PbTm2Se4 (I-42d) / ML-r2SCAN+rVV10 / average electron effective mass 0.7 mₑ
InPSe2S2 (#5) / ML-r2SCAN+rVV10 / average electron effective mass 0.8 mₑ
ordered Ga0.25Al0.75N (#6) / ML-r2SCAN, without spin-orbit coupling, over all directions / average electron effective mass 0.3 mₑ
Zn2AlO2P (#36) / ML-HSE06 with spin-orbit coupling where it matters, over all directions / average electron effective mass 0.3 mₑ
Li3BiCl6 (#14) / ML-r2SCAN+rVV10 / average electron effective mass 1.5 mₑ
zinc succinate (#15) / ML-r²SCAN / average electron effective mass 5 mₑ
CsNi(SO4)F (#33) / ML-r2SCAN+U / average electron effective mass 29 mₑ
ordered MgTe0.125Se0.75S0.125 (#147) / ML-r2SCAN+rVV10 / average electron effective mass 0.26 mₑ